ZnIn$_3$As$_3$Te(11-20) slab [R3m], from the bulk band edges | ML-HSE06 | ionization potential (IP) 5.23 eV
Ag$_2$Ga$_2$Se$_3$S [C2] | ML-r2SCAN+rVV10 | E$_f$ -0.53 eV/atom
a-Si$_{0.59}$Al$_{0.41}$O$_x$N$_y$ (N/(N+O) = 0.06) | ML-r2SCAN (remark: a learned potential made the glass) | static k value 5.54
La3Ag2In [P4/mmm] | ML-r2SCAN | predicted energy band gap 0.00 eV